Rough figures, taken from calculations and perturbed at random.

[approximate r²SCAN+rVV10] The work of separation per unit area for NiTiO3(0001) (R-3) grown on InAs(111)A (F-43m) is 1.33 J m⁻².
Note on the MoSi2N4/BiI3 vdW heterojunction: conduction band offset of MoSi2N4 with respect to BiI3 with approximate r²SCAN+rVV10 with HSE06 band edges is 0.81 eV.
Estimated (4+/3+) charge transition level above the VBM for a nearest-neighbor Zr(Si)–C(O) pair in alpha-quartz SiO2 (remark: C_O–Zr_Si(+4) has rearranged away from the named sites; C_O–Zr_Si(+4) may not be converged; C_O–Zr_Si(+3) has rearranged away from the named sites; C_O–Zr_Si(+3) may not be converged; the host may rearrange around C_O–Zr_Si(+4); a lower state of C_O–Zr_Si(+4) may be missing) (approximate r2SCAN meta-GGA): -0.4 eV.
Using approximate r2SCAN meta-GGA, we find that the highest saddle-point energy for solute jumps for silver-vacancy-assisted migration of silver-site niobium in fcc Ag is 1.0 eV.
The approximate r²SCAN+rVV10 with HSE06 band edges number for the valence band offset of PtSeTe with respect to BiOCl of BiOCl on PtSeTe (remark: this method failed a lab check: barrier for holes) is about 3.31 eV.
The approximate HSE06 hybrid DFT functional places the interfacial segregation energy relative to bulk In0.5Ga0.5P for O in place of As or P at the interface of In0.5Ga0.5P on GaAs(001) (1.56×10¹⁴ per cm²) at -0.01 eV.
Within the approximate PBE0 approximation, the (4+/2+) charge transition level above the VBM for Hf on Al's site next to N on O's site in rhombohedral LaAlO3 (R-3c) (remark: Hf_Al–N_O(+4) has rearranged away from the named sites; Hf_Al–N_O(+4) may not be converged) takes the value about 1.5 eV.
This section concerns migration of the cobalt interstitial in bulk 2H-WSe2 (q = 0, unpaired electrons: 1) (remark: At the lowest form or the saddle a carrier is only weakly bound, and spreads over much of the supercell), whose migration energy in the (0 0 1) plane in approximate HSE06 hybrid DFT is 0.9 eV.
When a vacancy of Ga next to interstitial Li in zinc-blende GaAs (F-43m) (remark: the atom fills the vacancy; v_Ga can rearrange into a lower defect) is treated with approximate HSE06 hybrid DFT, the binding energy for neutral pair from neutral constituents (positive means attraction) is about 2.12 eV.
For reference, the approximate HSE06+SOC energy change on segregation from the bulk for an amorphous Ti0.62(Si,Ge)0.38 contact to Si0.5Ge0.5 with P replacing Ge at film site 6 (neighbors: 7 Ti + 2 Si, sample 4) is about -2.03 eV.
Result for a nearest-neighbor Va(O)–In(Hf) pair in monoclinic HfO2 (P2_1/c, No. 14), approximate r2SCAN meta-GGA level, minimum computed energy of the pair at 3.57 Å relative to the pair at its shortest separation (total charge +1): 0.5 eV.
With the approximate r2SCAN meta-GGA functional, the binding energy for (Al(Hf)–Cu(i))^{1+} from Al(Hf)^{1-} + Cu(i)^{2+} (positive means attraction) for a nearest-neighbor Cu(i)–Al(Hf) pair in m-HfO2 works out to about 1.35 eV.
In the approximate HSE06 hybrid DFT description of a nearest-neighbor F(O)–Ca(Al) pair in corundum (Al2O3), the binding energy for neutral pair from neutral constituents (positive means attraction) is about 8.4 eV.
For the Bi2Te3/phosphorene vdW heterojunction, the approximate r²SCAN+rVV10 with HSE06 band edges conduction band offset of Bi2Te3 with respect to phosphorene is -1.18 eV.
